Surrogate-model predictions

ML-estimated HSE06 predicts that Mn in place of one Ga atom next to N on the Ga site in alpha-GaN (remark: shallow levels aren't counted) has a ε(-1/-2) above the valence band maximum of 3.03 eV.
ML-estimated HSE06 predicts that calcium on the carbon site beside substitutional boron on the silicon sublattice in 4H-SiC (remark: shallow levels aren't counted) has a transition level above valence band (+1/0) of 1.34 eV.
surrogate HSE06 predicts that a complex of a missing Hf atom and an O atom at an interstitial site in polar orthorhombic HfO2 (remark: shallow levels aren't counted) has a +2/0 thermodynamic level (from VBM) of 1.09 eV.
estimated HSE06 gives Na on Al's site next to S on N's site in wurtzite AlN (remark: shallow levels aren't counted) a transition level above valence band (+2/+1) of 0.22 eV.